Estimates for ideal, clean interfaces

At the ML-r²SCAN+rVV10 level, the F-43m SiC (110)/R-3c NdAlO3 (10-14) interface shows a work of separation of 3.11 J/m².
At the ML-r²SCAN+rVV10 level, Fm-3m Ac(100) on Pbcn FeAl3Si2(001) shows a work of separation of 2.42 J/m².
At the ML-r²SCAN+rVV10 level, the Pm-3m LaCd (111)/Fm-3m Pd (111) interface shows a work of separation of 3.69 J/m².
According to ML-r²SCAN+rVV10, a Ce (001) coating on TaN-ended Ta2N (10−11) (ε-Fe2N type) (remark: this method has passed no lab check, and failed one on pairs that react) has a work of separation of 3.08 J/m².
According to ML-r²SCAN+rVV10, the Pm-3m Sc3InN (110)/P6_3/mmc Ti3SiC2 (10-12) interface has a work of separation of 2.36 J/m².
At the ML-r²SCAN+rVV10 level, the Pmmn Cu3Al (021)/I4_1/a SrAu2O4 (110) interface (remark: this method failed a lab check: work of separation) shows a work of separation of 3.61 J/m².
At the ML-r²SCAN+rVV10 level, the P4/nmm Ta2Se (001)/I4/mcm V5Si3 (110) interface shows a work of separation of 1.58 J/m².
According to ML-r²SCAN+rVV10, the Pn-3m SiC2N4 (110)/F-43m AlP (110) interface has a work of separation of 0.54 J/m².
At the ML-r²SCAN+rVV10 level, the Pm-3m YPt3 (110)/Pm-3m Pd3Sn (111) interface shows a work of separation of 3.3 J/m².
According to ML-r²SCAN+rVV10, the Pm-3m AuZn (110)/P6_3/mmc NiSb (10-11) interface has a work of separation of 2.27 J/m².
At the ML-r²SCAN+rVV10 level, the Pnma GeSe (001)/I4_1/a CaMoO4 (001) interface shows a work of separation of 0.28 J/m².
According to ML-r²SCAN+rVV10, the P6/mmm YB2 (10-10)/Fm-3m Pt (110) interface has a work of separation of 6.1 J/m².